Approximate values from a learned model for possibly hypothetical materials (not calculations):

Compound & Symmetry & Theory & Bulk modulus B$_0$ [GPa] \\
\hline
Na$_3$Sc$_3$Ga$_2$Se$_{11}$ (sodium scandium gallium selenide) & R-3m, rhombohedral & ML-r2SCAN+rVV10 & 32.5 \\
AgMg$_8$Cu$_4$ intermetallic & Pm, monoclinic & ML-r2SCAN meta-GGA & 63 \\
Sc$_8$RuV$_7$O$_{32}$ (scandium ruthenium vanadium oxide) & C2, monoclinic & ML-r2SCAN meta-GGA & 156 \\
Ca$_3$ScAlSb$_4$ (calcium scandium aluminum antimonide) & P-43n, cubic & ML-r2SCAN+rVV10 & 45.0 \\